Properties predicted by machine learning.

ML-HSE06 + spin-orbit coupling run on interface of In0.25Ga0.75As0.75Sb0.25 with AlP0.5As0.5, pseudomorphic on ZnS0.1875Se0.8125(001) (remark: this method failed a lab check) finished: conduction-band edge of the second layer above that of the first layer = -0.01 eV
ML-HSE06 + spin-orbit coupling run on Si0.09375Ge0.90625/Zn0.0625Cd0.9375Se on Zn0.625Cd0.375Se(001) (remark: this method failed a lab check) finished: conduction-band edge of the second layer above that of the first layer = -0.30 eV
ML-HSE06 + spin-orbit coupling run on interface of AlSb0.3125As0.6875 with MgSe0.1875S0.8125, pseudomorphic on MgS(001) (remark: this method failed a lab check) finished: conduction-band edge of the second layer above that of the first layer = 0.26 eV
ML-HSE06 + spin-orbit coupling run on In0.25Ga0.75N/Al0.1875Ga0.8125N on HgO(0001) (remark: this method failed a lab check) finished: conduction-band edge of the second layer above that of the first layer = 0.66 eV
ML-HSE06 + spin-orbit coupling run on interface of Zn0.875Mg0.125S0.0625Te0.9375 with In0.6875Al0.3125As0.5625Sb0.4375, pseudomorphic on GaP(110) (remark: this method failed a lab check) finished: conduction-band edge of the second layer above that of the first layer = -0.54 eV
ML-HSE06 + spin-orbit coupling run on interface of Ga0.5Al0.5As with silicon, pseudomorphic on Al0.0625Ga0.9375As(110) (remark: this method failed a lab check) finished: conduction-band edge of the second layer above that of the first layer = -0.70 eV
ML-HSE06 + spin-orbit coupling run on Al0.875Ga0.125Sb/CdSe on InAs(001) (remark: this method failed a lab check) finished: conduction-band edge of the second layer above that of the first layer = -1.25 eV
ML-HSE06 + spin-orbit coupling run on interface of Mg0.375Hg0.625Te with cadmium telluride, pseudomorphic on MgSe0.3125Te0.6875(001) (remark: this method failed a lab check) finished: conduction-band edge of the second layer above that of the first layer = 0.44 eV
ML-HSE06 + spin-orbit coupling run on interface of Ga0.25Al0.75As with In0.5Al0.1875Ga0.3125As, pseudomorphic on InP(110) (remark: this method failed a lab check) finished: conduction-band edge of the second layer above that of the first layer = -0.53 eV
ML-HSE06 + spin-orbit coupling run on interface of Ge0.375Si0.625 with Ge0.71875Si0.28125, pseudomorphic on Si0.59Ge0.41(001) (remark: this method failed a lab check) finished: conduction-band edge of the second layer above that of the first layer = 0.20 eV
ML-HSE06 + spin-orbit coupling run on InAs0.5625P0.4375/In0.875Ga0.125As on GaSb(001) (remark: this method failed a lab check) finished: conduction-band edge of the second layer above that of the first layer = -0.21 eV
ML-HSE06 + spin-orbit coupling run on interface of GaP0.1875As0.8125 with Ga0.125Al0.875P, pseudomorphic on Al0.25Ga0.75P(001) (remark: this method failed a lab check) finished: conduction-band edge of the second layer above that of the first layer = -0.52 eV
ML-HSE06 + spin-orbit coupling run on interface of GaSb0.625As0.375 with InP0.75As0.25, pseudomorphic on GaSb(001) (remark: this method failed a lab check) finished: conduction-band edge of the second layer above that of the first layer = -0.14 eV
ML-HSE06 + spin-orbit coupling run on GaAs0.625P0.375/In0.875Al0.125As on GaAs(001) (remark: this method failed a lab check) finished: conduction-band edge of the second layer above that of the first layer = -0.61 eV
ML-HSE06 + spin-orbit coupling run on interface of aluminum antimonide with AlSb0.875As0.125, pseudomorphic on GaSb(001) (remark: this method failed a lab check) finished: conduction-band edge of the second layer above that of the first layer = -0.04 eV
ML-HSE06 + spin-orbit coupling run on interface of Zn0.125Mg0.875S0.3125Se0.6875 with Mg0.5Hg0.5Se, pseudomorphic on InP(001) (remark: this method failed a lab check) finished: conduction-band edge of the second layer above that of the first layer = -1.29 eV
ML-HSE06 + spin-orbit coupling run on interface of GaSb0.8125As0.1875 with In0.6875Al0.0625Ga0.25As, pseudomorphic on GaSb(001) (remark: this method failed a lab check) finished: conduction-band edge of the second layer above that of the first layer = -0.55 eV
ML-HSE06 + spin-orbit coupling run on GaSb/Zn0.1875Cd0.625Mg0.1875Se on Zn0.125Cd0.875Se(001) (remark: this method failed a lab check) finished: conduction-band edge of the second layer above that of the first layer = -0.49 eV
ML-HSE06 + spin-orbit coupling run on interface of Ga0.5625In0.4375As with In0.25Al0.4375Ga0.3125As, pseudomorphic on InP(001) (remark: this method failed a lab check) finished: conduction-band edge of the second layer above that of the first layer = 0.49 eV
ML-HSE06 + spin-orbit coupling run on interface of Al0.375In0.625P with In0.5Al0.375Ga0.125As, pseudomorphic on GaSb(001) (remark: this method failed a lab check) finished: conduction-band edge of the second layer above that of the first layer = -0.39 eV
ML-HSE06 + spin-orbit coupling run on In0.625Ga0.375As0.75Sb0.25/In0.25Al0.375Ga0.375As0.0625Sb0.9375 on InAs(001) (remark: this method failed a lab check) finished: conduction-band edge of the second layer above that of the first layer = 1.01 eV
ML-HSE06 + spin-orbit coupling run on interface of Ga0.3125In0.6875As with aluminum antimonide, pseudomorphic on In0.8125Ga0.1875As(110) (remark: this method failed a lab check) finished: conduction-band edge of the second layer above that of the first layer = 1.12 eV
ML-HSE06 + spin-orbit coupling run on interface of In0.5Al0.4375Ga0.0625P with In0.0625Al0.5Ga0.4375As0.8125P0.1875, pseudomorphic on GaAs(001) (remark: this method failed a lab check) finished: conduction-band edge of the second layer above that of the first layer = 0.14 eV
ML-HSE06 + spin-orbit coupling run on GaAs0.625Sb0.375/GaSb on InP(110) (remark: this method failed a lab check) finished: conduction-band edge of the second layer above that of the first layer = 0.41 eV